Estimated by a model fitted to DFT

4H-SiC (P63mc), Sb_C-Se_Si pair / estimated HSE06 (remark: shallow levels aren't counted) / thermodynamic +1/0 level above the valence band: 3.03 eV
ferroelectric orthorhombic HfO2, C at an interstitial site in the first coordination shell of Ca on the Hf sublattice / ML-estimated HSE06 (remark: shallow levels aren't counted) / ε(+2/-2) referenced to the valence band edge: 3.58 eV